| crystal | symmetry | system | functional | remark | result |
|---|---|---|---|---|---|
| Aurivillius-phase BaBi2Ta2O9 | No. 139 | Sc on the Ta site | ML-HSE06 | further charges may be stable | transition level above valence band (0/-1) 0.32 eV |
| C11H14ClNO3Se | No. 2 | - | ML-r2SCAN+rVV10 | - | mean electron mass 6.1 m_e |